Estimates from a network trained on simulations for possibly hypothetical materials

Crystal	Functional	Dens. [g cm⁻³]
25.8Al2O3–37.7SrO–36.5SiO2 glass (mol%)	an ML model of a learned potential	3.2
amorphous Ge33Se51Te16	an ML model of a learned potential	4.4
amorphous Si70Al25Sc5 oxynitride with 25% N	an ML model of a learned potential	2.6
63.3Al2O3–20.2Ta2O5–16.5SiO2 glass (mol%)	an ML model of a learned potential	4.2
S40Al21Te39 glass	an ML model of a learned potential	4.1
amorphous Al69La24Si7 oxide	an ML model of a learned potential	3.9
amorphous Sb16Te84	an ML model of a learned potential	6.1
amorphous Mg35Al33La32 oxide	an ML model of a learned potential	4.3
amorphous Mg73Ti24Si3 oxide	an ML model of a learned potential	3.4
As10Sb3Te87 glass	an ML model of a learned potential	5.8
amorphous Sc59Si41 oxynitride with 28% N	an ML model of a learned potential	3.4
amorphous As10Ge10Se24S56	an ML model of a learned potential	2.9
Si0.64Sr0.27Ta0.09O1.204N0.38 glass	an ML model of a learned potential	3.7
As26S10Te64 glass	an ML model of a learned potential	5.3
86.3SiO2–5.3Ta2O5–8.4TiO2 glass (mol%)	an ML model of a learned potential	2.7
Ga0.75Al0.18Y0.07O1.091N0.273 glass	an ML model of a learned potential	4.2
Ga32S34Te34 glass	an ML model of a learned potential	4.4
amorphous Ge12As13Te75	an ML model of a learned potential	5.4
Sb23Ge15Se62 glass	an ML model of a learned potential	4.7
78.5SiO2–10.5Ta2O5–11MgO glass (mol%)	an ML model of a learned potential	3.3
As37Sb7Te49S7 glass	an ML model of a learned potential	5.3
71.8TiO2–28.2La2O3 glass (mol%)	an ML model of a learned potential	5.3
Mg19As15Te24Se42 glass	an ML model of a learned potential	4.5
Si0.63Ta0.37O1.535N0.433 glass	an ML model of a learned potential	4.4